Estimates for ideal, clean interfaces

Within ML-estimated r²SCAN+rVV10, RuAl(110) on TiO2(100) (rutile structure) (remark: this method failed a lab check: a work of adhesion's change between two substrates) is found to have a work of separation of 1.27 J/m².
Pnma SrRuO3(010) on P21/m HfTe3(001) was studied in ML-estimated r²SCAN+rVV10, where its work of separation equals 0.91 J/m².
Within ML-estimated r²SCAN+rVV10, P6/mmm YSi2(10-11) on Pm-3m ErMg(100) is found to have a work of separation of 2.49 J/m².
Within ML-estimated r²SCAN+rVV10, the NiAl(111) (Pm-3m)/NiGe(101) (Pnma) interface is found to have a work of separation of 3.33 J/m².
Within ML-estimated r²SCAN+rVV10, P-3m1 Ti2O(10-10) on Fm-3m SnTe(110) (remark: this method failed a lab check: work of separation) is found to have a work of separation of 2.5 J/m².
the Ni(111) (Fm-3m)/ZrO2(110) (Fm-3m) interface was studied in ML-estimated r²SCAN+rVV10 (remark: this method failed a lab check: work of separation), where its work of separation equals 1.47 J/m².
the CuSe2(101) (Pnnm)/CoPt(001) (P4/mmm) interface was studied in ML-estimated r²SCAN+rVV10, where its work of separation equals 2.75 J/m².
Within ML-estimated r²SCAN+rVV10, a film of Sr(111) on Mo2B(101) (remark: this method has passed no lab check, and failed one on pairs that react) is found to have a work of separation of 2.26 J/m².
the CrCl3(0001) (R-3)/MgAl2O4(111) (Fd-3m) interface was studied in ML-estimated r²SCAN+rVV10, where its work of separation equals 0.49 J/m².
the In(101) (I4/mmm)/TiN(100) (Fm-3m) interface was studied in ML-estimated r²SCAN+rVV10, where its work of separation equals 1.04 J/m².
Within ML-estimated r²SCAN+rVV10, the RbBr(100) (Fm-3m)/ZnGeAs2(100) (I-42d) interface is found to have a work of separation of 0.16 J/m².
the Ti3Se4(10-10) (P63/m)/V3Ge(100) (Pm-3n) interface was studied in ML-estimated r²SCAN+rVV10, where its work of separation equals 2.43 J/m².
a film of Cr(110) on VB(101) was studied in ML-estimated r²SCAN+rVV10 (remark: this method has passed no lab check, and failed one on pairs that react), where its work of separation equals 4.41 J/m².
Within ML-estimated r²SCAN+rVV10, a film of Cd(0001) on O-terminated PdCoO2(0001) (remark: this method has passed no lab check, and failed one on pairs that react) is found to have a work of separation of 2.5 J/m².
Within ML-estimated r²SCAN+rVV10, Fd-3m LaNi2(110) on Fm-3m CdF2(110) (remark: this method failed a lab check: work of separation) is found to have a work of separation of 2.53 J/m².
Within ML-estimated r²SCAN+rVV10, the TbZn(110) (Pm-3m)/TaTe2(20-1) (C2/m) interface is found to have a work of separation of 1.44 J/m².
the NiS(11-20) (R3m)/YPtSb(110) (F-43m) interface was studied in ML-estimated r²SCAN+rVV10 (remark: this method failed a lab check: work of separation), where its work of separation equals 1.54 J/m².
Within ML-estimated r²SCAN+rVV10, the Co(0001) (P63/mmc)/Ag2BaS2(0001) (P-3m1) interface (remark: this method failed a lab check: work of separation) is found to have a work of separation of 1.09 J/m².
the NbAu2(11-20) (P6/mmm)/NaRhO2(0001) (R-3m) interface was studied in ML-estimated r²SCAN+rVV10 (remark: this method failed a lab check: work of separation), where its work of separation equals 1.1 J/m².
the Ti(0001) (P63/mmc)/Mo3Ge(111) (Pm-3n) interface was studied in ML-estimated r²SCAN+rVV10, where its work of separation equals 4.99 J/m².
P42/n Nb3Si(100) on P4/nmm WO3(001) was studied in ML-estimated r²SCAN+rVV10 (remark: this method failed a lab check: work of separation), where its work of separation equals 2.57 J/m².
the YSe(100) (Fm-3m)/CuInTe2(001) (I-42d) interface was studied in ML-estimated r²SCAN+rVV10 (remark: this method failed a lab check: work of separation), where its work of separation equals 1.14 J/m².
the Sc3InN(110) (Pm-3m)/Ga2AsP(112) (P-4m2) [zincblende (110)] interface was studied in ML-estimated r²SCAN+rVV10 (remark: this method failed a lab check: work of separation), where its work of separation equals 1.93 J/m².
Within ML-estimated r²SCAN+rVV10, the Re(0001) (P63/mmc)/V6Si5(010) (Ibam) interface is found to have a work of separation of 4.78 J/m².
the Ni2Si(101) (Pnma)/AuSn(0001) (P63/mmc) interface was studied in ML-estimated r²SCAN+rVV10, where its work of separation equals 2.54 J/m².
Within ML-estimated r²SCAN+rVV10, a film of Ag(001) on Sr-terminated SrZrO3(010) (remark: this method failed a lab check: a work of adhesion's change between two substrates) is found to have a work of separation of 0.8 J/m².
the HfH2(101) (I4/mmm)/CuGaSe2(103) (I-42d) interface was studied in ML-estimated r²SCAN+rVV10 (remark: this method failed a lab check: work of separation), where its work of separation equals 1.46 J/m².
Os(0001) on YVO4(110) (zircon structure) was studied in ML-estimated r²SCAN+rVV10 (remark: this method failed a lab check: a work of adhesion's change between two substrates), where its work of separation equals 1.08 J/m².
Within ML-estimated r²SCAN+rVV10, P4/mbm Mo3B2(110) on Pm-3m TmAu(110) is found to have a work of separation of 3.58 J/m².
the NbIr3(110) (Pm-3m)/Y4C5(010) (Pbam) interface was studied in ML-estimated r²SCAN+rVV10, where its work of separation equals 4.22 J/m².
Within ML-estimated r²SCAN+rVV10, I4/mcm Zr2Ni(110) on Pm-3m YMg(110) is found to have a work of separation of 2.44 J/m².
P21/m NbSe3(001) on Fm-3m LiI(110) was studied in ML-estimated r²SCAN+rVV10 (remark: this method failed a lab check: work of separation), where its work of separation equals 0.28 J/m².